# Values estimated by a neural network (not simulated directly)

When Sb on Sn's site in CaSnF6 (space group R-3) is calculated with ML-r²SCAN with HSE06 band edges (remark: further charges may be stable), the donor level (+/0) above E$_v$ is 5.75 eV.
When tetragonal LaTaNbGe$_2$ (space group I$\bar{4}$m2) is calculated with ML-r2SCAN, the formation energy from the elements is -0.59 eV/atom.
When monoclinic H$_{18}$C$_6$S$_3$Br$_4$Cl$_2$ (space group C2/c) is calculated with ML-r²SCAN+rVV10, the estimated E$_{gap}$ is 2.77 eV.
We ran ML-r2SCAN on a neutral Ti vacancy in Ti3GeC2 (space group P63/mmc) (Ti-rich) and found that its E$_{form}$ is 5.14 eV.
We ran ML-r2SCAN on the a-SiO$_2$/a-HfO$_2$ heterostructure with a ternary oxide interlayer of 75 cation% Ac and 25 cation% Gd (remark: a learned potential made the glass; this method failed a lab check; the HfO2 is largely crystalline) and found that its ΔV$_T$ is -0.579 V.
When Nb3Se4 on AlN(10-10) is calculated with ML-r2SCAN, the specific interfacial energy is 2.19 J/m^2.
We ran ML-HSE06 on cubic Pd$_2$Cu$_3$Al$_3$ (space group Pn$\bar{3}$m) and found that its estimated E$_{gap}$ is 0.00 eV.
When amorphous Ba$_{0.41}$Al$_{0.31}$W$_{0.17}$Nb$_{0.11}$O$_{0.83}$N$_{0.553}$ is calculated with ML-r²SCAN+rVV10 (remark: a learned potential made the glass), the gravimetric density is 5.16 g/cm³.
When In0.4375Ga0.5625P/Al0.8125Ga0.1875P on GaAs(001) is calculated with ML-HSE06 with spin–orbit coupling (remark: this method failed a lab check), the CBO (second layer relative to the first layer) is -0.41 eV.
When a (221)-oriented orthorhombic GaZrF$_7$ surface (space group Cmme) (from the bulk band edges) is calculated with ML-r2SCAN, the E$_{vac}$ − E$_{VBM}$ is 11.01 eV.
We ran ML-r²SCAN+rVV10, quasi-harmonic to first order on monoclinic Rb$_2$HfTe$_2$S (space group C2/m) and found that its mean linear thermal expansion coefficient at 300 K from r2SCAN is 20.9 ×10⁻⁶ K⁻¹.
We ran ML-r²SCAN+rVV10 on hexagonal Sc$_3$As$_4$Se$_7$ (space group P6/mmm) and found that its ω$_p$ is 2.86 eV.
We ran ML-r2SCAN on monoclinic AgZn$_3$InS$_5$ (space group P2$_1$) and found that its conduction-band effective mass is 0.202 m0.
When YSbGeO6 (space group P6322) is calculated with ML-r2SCAN, the r2SCAN-BTE orientationally averaged lattice thermal conductivity at 300 K in the isotopically pure limit is 14.1 W m-1 K-1.
We ran ML-r²SCAN with hybrid band edges on a-Zr$_{0.6}$Al$_{0.4}$O$_{1.54}$N$_{0.17}$/4H-SiC (remark: a learned potential made the glass; this method failed a lab check) and found that its ΔE$_c$ (insulator relative to the semiconductor) is 0.41 eV.
We ran ML-r²SCAN+rVV10 on amorphous Si19.1Ti14.6Zr3.7O38.2N24.4 (remark: a learned potential made the glass) and found that its elastic modulus (E) is 135 GPa.
We ran ML-HSE06 with spin–orbit coupling on the Al$_{0.5}$In$_{0.5}$As/Al$_{0.625}$Ga$_{0.375}$As$_{0.4375}$Sb$_{0.5625}$ interface (substrate: InAs(110)) (remark: this method failed a lab check) and found that its VBO (first layer relative to the second layer) is -0.36 eV.
We ran ML-r2SCAN on rhombohedral Tl$_2$MoO$_4$ (thallous molybdate) (space group R3m) and found that its bulk elastic modulus is 27.9 GPa.
When orthorhombic CaCu$_3$Al$_5$ (space group Cmcm) is calculated with ML-r2SCAN, the elastic shear modulus is 48.8 GPa.
We ran ML-r²SCAN+rVV10 with HSE06 band edges on I-42m Cu2ZnSiTe4(110) on P21/c Ba3As14(010), fit 2 and found that its VBO (film relative to the substrate) is 0.61 eV.
When antisite phosphorus on the indium sublattice in tetragonal ordered In$_{0.5}$Al$_{0.5}$P (space group P$\bar{4}$m2) is calculated with ML-HSE06 (remark: further charges may be stable), the acceptor ionization energy (0/−) is 1.95 eV.
When bromine incorporated on the sulfur sublattice in rhombohedral Cu$_3$TaSeS$_3$ (space group R3m) is calculated with ML-r²SCAN with HSE06 band edges (remark: further charges may be stable), the donor level (+/0) above E$_v$ is 1.82 eV.
When the (221) surface of Ni7Pt (space group Fm-3m) is calculated with an ML model of the study of adsorption in HSE06+D4 (starting from r²SCAN's structures), the HSE06+D4 adsorption energy of hydrogen is -0.78 eV.
When LaPdZn3 (space group P63/mmc) is calculated with ML-PBEsol with spin–orbit coupling, the resistivity ρ at 300 K is 59 micro-ohm cm.
We ran ML-r²SCAN+rVV10 on double-layer YSeCl (remark: this method failed a lab check) and found that its work of separation W$_{sep}$ is 0.203 J/m^2.
We ran ML-r²SCAN with HSE06 band edges on a NbNi$_3$/zinc telluride (110) stack (remark: this method failed a lab check) and found that its n-type Schottky barrier is 0.99 eV.
When amorphous 55Al$_2$O$_3$–27.9TeO$_2$–9.3MgO–7.8TiO$_2$ (mol%) is calculated with ML-HSE06 (remark: a learned potential made the glass), the estimated band gap (tail states included) is 4.28 eV.
When carbon incorporated on the oxygen sublattice in tetragonal SrCaScO$_3$Cl (space group P4/nmm) is calculated with ML-r²SCAN with HSE06 band edges (remark: further charges may be stable), the acceptor ionization energy (0/−) is 3.13 eV.
When triclinic Rb$_{10}$Co$_4$O$_9$ (space group P1) is calculated with ML-r²SCAN+U, with HSE06's ε∞, the ε$_s$ is 10.0.
When a (131)-oriented orthorhombic Sn$_2$O$_3$F$_2$ surface (space group Cmmm) is calculated with ML-r2SCAN, the γ$_{surf}$ is 0.93 J/m^2.
We ran an ML model of a dielectric-dependent hybrid with spin–orbit coupling on the calcium stannate/sodium tantalate interface (substrate: SrTiO$_3$(001)) (remark: this method failed a lab check) and found that its CBO (second layer relative to the first layer) is -0.36 eV.
When orthorhombic Sr$_2$Ca$_3$Mg$_{15}$PdPt$_3$ (space group Imm2) is calculated with ML-r2SCAN, the formation energy from the elements is -0.39 eV/atom.